Estimates for ideal, clean interfaces

compound; functional; remark; work of separation W_sep [J/m²]
orthorhombic TiSi(110) on top of cubic MgTe2(100); ML-r2SCAN+rVV10; this method failed a lab check: work of separation; 1.12
tetragonal Pd4Se(110) on top of kesterite Cu2ZnSnS4(100); ML-r2SCAN+rVV10; this method failed a lab check: work of separation; 2.23
hexagonal PbI2(0001) [4H polytype] on top of orthorhombic PtO2(100); ML-r2SCAN+rVV10; -; 0.33
P-62m TaN(11-20) on Pm-3m LaZn(110); ML-r2SCAN+rVV10; -; 2.72
hexagonal Sr(0001) on top of cubic Nb3Pt(111); ML-r2SCAN+rVV10; -; 2.36
cubic RhSi(100) on top of cubic CoSi2(111); ML-r2SCAN+rVV10; -; 2.64
Fm-3m Pd(111) on R-3m CuFeO2(01-12); ML-r2SCAN+rVV10; this method failed a lab check: work of separation; 1.79
tetragonal V5Si3(110) on top of orthorhombic RuSb2(101); ML-r2SCAN+rVV10; this method failed a lab check: work of separation; 3.33
hexagonal ScB2(11-20) on top of trigonal SiO2(10-10); ML-r2SCAN+rVV10; this method failed a lab check: work of separation; 3.33
tetragonal Ti2N(110) on top of orthorhombic KAuO2(011); ML-r2SCAN+rVV10; this method failed a lab check: work of separation; 6.84
R-3 CaSnO3(01-12) on P63/mmc LiO(0001); ML-r2SCAN+rVV10; -; 1.18
Fd-3m Ge(110) on F-43m AlAs(110); ML-r2SCAN+rVV10; -; 2.1
tetragonal Mn3Ga(001) on top of orthorhombic Ba2PdF6(100); ML-r2SCAN+rVV10; this method failed a lab check: work of separation; 1.28
bcc W(100) on top of trigonal MgBr2(0001); ML-r2SCAN+rVV10; this method failed a lab check: work of separation; 0.61
Pca21 PtGeSe(010) on Fm-3m CsF(110); ML-r2SCAN+rVV10; -; 0.29
tetragonal MnIr(110) on top of cubic Si(110); ML-r2SCAN+rVV10; this method failed a lab check: work of separation; 4